crystal & symmetry & system & functional & remark & result \\
\hline
monoclinic niobium trisulphide & P2_1/c & As-on-S substitution (As_{S}) & ML-r2SCAN+rVV10 with HSE06 band edges & further charges may be stable & (0/1+) CTL below the CBM 0.66 eV \\
tetragonal Ca7Mg2B4Mo & I4/mmm & - & ML-r²SCAN & - & reflectance at 650 nm 59.9 % \\
monoclinic Sr2Ti3O8 & C2/m & - & ML-r²SCAN & - & r2SCAN band gap without spin-orbit coupling 3.28 eV \\
monoclinic Ga4TeWO12 & C2/m & - & ML-r2SCAN+U & - & conduction-band density-of-states effective mass 1.41 mₑ \\
K4Ce4Pu2Te9S3 & I-42m & - & ML-r2SCAN+rVV10 & - & hole DOS effective mass 16.1 mₑ \\
SrCu9Sn2 & R-3m & - & ML-r²SCAN & - & mean imaginary dielectric constant ε₂ due to interband transitions at wavelengths of 800 to 2500 nm 59.3 \\
Pd2Al & I41/amd & - & ML-r²SCAN & - & density of states at the Fermi level 0.281 per eV per atom \\
monoclinic KLiNp2S4O16 & P2_1/c & - & ML-r²SCAN & - & minimum lattice thermal conductivity κ_min 0.86 W/(m·K) \\
TlGaO2 & R32 & - & ML-r²SCAN & - & average phonon frequency 280 1/cm \\
Y4Ir13Si9 & Pmmn & - & ML-r²SCAN & - & interband ε2 at 1.25 eV 22.8 \\
orthorhombic TiGeO4 & Cmmm & (110) facet, from the bulk band edges & ML-r²SCAN & - & conduction band minimum below the vacuum level 6.43 eV \\
triclinic Cs8Li8TiSn7O24 & P-1 & - & ML-r2SCAN+SOC & - & coefficient α of the SOC-induced valence-band spin splitting 0.0000 eV Å \\